Estimated by a model fitted to DFT

monoclinic HfO2, nearest-neighbor pair of substitutional Te on the O sublattice and substitutional B on the Hf sublattice by ML-HSE06 → energy lowering upon pairing, B_Hf(-1) + Te_O(0) → B_Hf–Te_O(-1) 2.48 eV
4H-SiC (P63mc), nearest-neighbor pair of a Sb atom occupying a C site and a Ge_Si substitution by surrogate HSE06 → binding energy (positive if they attract) (Fermi level at the valence band's top) -0.14 eV
α-Al2O3, Mg_Al-Se_O complex by ML-estimated HSE06 (remark: shallow levels aren't counted) → transition level above valence band (+2/+1) 1.13 eV